About these data: all values are estimated by a machine-learned model of the named method and are neither calculated nor measured. Some random noise has been added.

Our estimated HSE06 estimate of the stepwise interstitial binding energy for the Zr interstitial held at a cluster of three Be substituted next to a vacancy in silicon (remark: all defects neutral) is 2.5 eV.
In the estimated HSE06 description of interstitial Na attached to the vacancy-dopant cluster SiV in Ge, the interstitial detachment energy (cost of moving the added interstitial far from the cluster, all species neutral) is 1.7 eV.
With exchange and correlation described by estimated HSE06, the capture energy (drop in energy on adding one neutral interstitial to the neutral cluster) for the Ni_i defect held at a vacancy with four N on neighbouring lattice sites in silicon is 1.15 eV.
The neutral complex binding energy that estimated HSE06 assigns to a complex of a single Pt interstitial and W on the Si sublattice at nearest-neighbour separation in Si is about 1.48 eV.
Question: For the Ni_i defect added to the vacancy-centred Be2V cluster in Si (Fd-3m), what is the trapping energy (energy released when the neutral cluster binds one more neutral interstitial) in estimated HSE06? Answer: about 2.4 eV.
In estimated HSE06, the sequential binding energy (energy with which the preformed neutral cluster holds one further neutral interstitial) associated with the complex formed when an extra Al atom between lattice sites joins the vacancy-centred CV cluster in silicon is 6.72 eV.
Property: pairing energy (isolated neutral defects minus neutral pair, positive if bound); system: a pair of adjacent defects in Si comprising the W_i defect and the Pt interstitial; estimated HSE06 value: 1.14 eV.
Result for W at a site normally held by Ge directly beside the Cd_Ge substitutional defect in SiGe (remark: all defects neutral), estimated HSE06 level, pairwise binding energy: 0.92 eV.
Applied to the Co interstitial with an extra H atom between lattice sites as its nearest neighbour in Si, estimated HSE06 gives the binding energy (energy released when two neutral defects form a neutral pair) as 1.6 eV.
At the estimated HSE06 level, the trap binding energy (last interstitial only, all species neutral, positive if trapped) for the defect in Ge (Fd-3m) made by adding an interstitial Mo atom to a dopant-vacancy complex of composition Zn3V is about 1.7 eV.
With the estimated HSE06 functional, the pair stabilization energy (energy saved by combining two neutral defects into a neutral complex) for SiGe, ordered as zinc blende (the real alloy is random) containing the Si vacancy and one Pd atom in place of a host Si atom as nearest neighbours works out to 2.11 eV.
For the nearest-neighbour configuration of H on the Si sublattice and Ru occupying one Ge site in SiGe, ordered as zinc blende (the real alloy is random), the association energy (energy released on pairing, with all species neutral) expected from estimated HSE06 is 1.5 eV.
Our estimated HSE06 estimate of the attachment energy (one extra neutral interstitial joining a neutral cluster, positive if bound) for an extra Cl atom between lattice sites added to a single Sn4V defect in silicon is 1.42 eV.
For the binding energy (neutral pair relative to its separate neutral parts, positive if bound) for Ba on the Si sublattice as a nearest neighbour of an extra Cu atom between lattice sites in Si, the estimated HSE06 value is 2.2 eV.
The table lists the estimated HSE06 stepwise interstitial binding energy for Al at an interstitial site held at a dopant-vacancy complex of composition S4V in Si (remark: all defects neutral) as 0.9 eV.
If you need the binding energy (separated minus paired, all defects neutral) for Bi substituting for Si paired with the C interstitial at nearest-neighbour distance in SiGe, ordered as zinc blende (the real alloy is random), estimated HSE06 gives about 0.95 eV.
